Surrogate-model predictions

MnPd(101) [P4/mmm] covered by YGa<sub>2</sub>(10-11) [P6/mmm] / ML-predicted r2SCAN+rVV10 / W<sub>sep</sub>: 2.9 J/m^2
Pnma PdSi(101) on I4/mcm SrS2(001) / ML-predicted r2SCAN+rVV10 (remark: this method failed a lab check: work of separation) / W<sub>sep</sub>: 1.45 J/m^2
KO(110) [Cmce] covered by RuGa<sub>2</sub>(111) [Fddd] / ML-predicted r2SCAN+rVV10 / W<sub>sep</sub>: 0.93 J/m^2
PdCu<sub>3</sub>(111) [Pm-3m] covered by CoSn<sub>2</sub>(110) [I4/mcm] / ML-predicted r2SCAN+rVV10 / W<sub>sep</sub>: 2.42 J/m^2
Fd-3m LaRh2(100) on Pnnm RuAs2(010) / ML-predicted r2SCAN+rVV10 (remark: this method failed a lab check: work of separation) / W<sub>sep</sub>: 2.67 J/m^2
Ca<sub>3</sub>AsN(100) [Pnma] covered by Co<sub>2</sub>Si(100) [Pnma] / ML-predicted r2SCAN+rVV10 (remark: this method failed a lab check: work of separation) / W<sub>sep</sub>: 2.07 J/m^2
Rb<sub>2</sub>PtS<sub>2</sub>(001) [Immm] covered by V<sub>2</sub>AlC(0001) [P6<sub>3</sub>/mmc] / ML-predicted r2SCAN+rVV10 (remark: this method failed a lab check: work of separation) / W<sub>sep</sub>: 0.58 J/m^2
P-3m1 Pr2O2S(0001) on Fm-3m CaF2(111) / ML-predicted r2SCAN+rVV10 / W<sub>sep</sub>: 1.34 J/m^2
Fm-3m Au(100) on F-43m TmNiSb(100) / ML-predicted r2SCAN+rVV10 (remark: this method failed a lab check: work of separation) / W<sub>sep</sub>: 2.39 J/m^2
Pd<sub>3</sub>B(001) [Pnma] covered by NbSi<sub>2</sub>(10-10) [P6<sub>2</sub>22] / ML-predicted r2SCAN+rVV10 / W<sub>sep</sub>: 3.27 J/m^2
P-62m SrP(10-10) on Pm-3m Ca3SnO(110) / ML-predicted r2SCAN+rVV10 / W<sub>sep</sub>: 1.27 J/m^2
Er(0001) [P6<sub>3</sub>/mmc] covered by YGa<sub>2</sub>(10-11) [P6/mmm] / ML-predicted r2SCAN+rVV10 / W<sub>sep</sub>: 2.52 J/m^2
I4/mmm Pt2Si(101) on Pnma Co2Si(001) / ML-predicted r2SCAN+rVV10 / W<sub>sep</sub>: 3.48 J/m^2
Ca<sub>3</sub>GeO(110) [Imma] covered by Co(0001) [P6<sub>3</sub>/mmc] / ML-predicted r2SCAN+rVV10 (remark: this method failed a lab check: work of separation) / W<sub>sep</sub>: 2.01 J/m^2
BaB<sub>2</sub>O<sub>4</sub>(11-20) [R3c] covered by Hf<sub>2</sub>Si(211) [I4/mcm] / ML-predicted r2SCAN+rVV10 (remark: this method failed a lab check: work of separation) / W<sub>sep</sub>: 1.22 J/m^2
LaAlO<sub>3</sub>(10-11) [R-3c] covered by GdAlO<sub>3</sub>(110) [Pnma] / ML-predicted r2SCAN+rVV10 / W<sub>sep</sub>: 4.01 J/m^2